Estimated by a model fitted to DFT

P63/mmc V2AlC(0001) on P-3m1 MgBr2(0001) | ML-estimated r²SCAN+rVV10 (remark: this method failed a lab check: work of separation) | W_sep: 0.31 J/m2
ZrC (100) (Fm3̄m) grown on ScPt₃ (100) (Pm3̄m) | ML-estimated r²SCAN+rVV10 | W_sep: 3.01 J/m2
Pa-3 CuS2(100) on P21/m ZrTe3(001) | ML-estimated r²SCAN+rVV10 | W_sep: 0.31 J/m2
LuVO₄ (100) (I4₁/amd) grown on CaMg₂N₂ (0001) (P3̄m1) | ML-estimated r²SCAN+rVV10 | W_sep: 0.85 J/m2
TaSi₂ (101̄0) (P6₄22) grown on MoO₂ (100) (P4₂/mnm) | ML-estimated r²SCAN+rVV10 | W_sep: 2.27 J/m2
I4/m Zr5Te4(100) on P63/mmc Zn(0001) | ML-estimated r²SCAN+rVV10 | W_sep: 0.52 J/m2
P-6m2 LiPd(10-11) on C2/m Y2Si2O7(110) | ML-estimated r²SCAN+rVV10 (remark: this method failed a lab check: work of separation) | W_sep: 1.48 J/m2
AlWO₄ (201̄) (C2/m) grown on CsCl (110) (Pm3̄m) | ML-estimated r²SCAN+rVV10 | W_sep: 0.34 J/m2
CoSi₂ (110) (Fm3̄m) grown on KAuO₂ (011) (Pmmm) | ML-estimated r²SCAN+rVV10 (remark: this method failed a lab check: work of separation) | W_sep: 1.92 J/m2
Pmmn Cu3Sn(100) on Pnma ZrPtGe(101) | ML-estimated r²SCAN+rVV10 | W_sep: 2.59 J/m2
Cu (111) (Fm3̄m) grown on La₂O₂Se (011̄1) (P3̄m1) | ML-estimated r²SCAN+rVV10 (remark: this method failed a lab check: work of separation) | W_sep: 1 J/m2
YZn (110) (Pm3̄m) grown on NdZn (111) (Pm3̄m) | ML-estimated r²SCAN+rVV10 | W_sep: 2.21 J/m2
Si (110) (Fd3̄m) grown on LiB₃O₅ (100) (Pna2₁) | ML-estimated r²SCAN+rVV10 | W_sep: 1.46 J/m2
Ca (111)/MoSi₂ (110) | ML-estimated r²SCAN+rVV10 (remark: this method has passed no lab check, and failed one on pairs that react) | W_sep: 1.97 J/m2
Pm-3m TbMg(100) on P63mc GaN(10-10) | ML-estimated r²SCAN+rVV10 (remark: this method failed a lab check: work of separation) | W_sep: 3.03 J/m2
Li₂Se (110) (Fm3̄m) grown on Cs₂PtCl₆ (110) (Fm3̄m) | ML-estimated r²SCAN+rVV10 | W_sep: 0.24 J/m2